{"compound": "Ir6Nb7", "space_group": "R-3m", "system": "paired Ir-on-Nb and Nb-on-Ir antisites, charge: 0", "method": "ML-r²SCAN", "energy to exchange two nearby atoms [eV]": 1.0}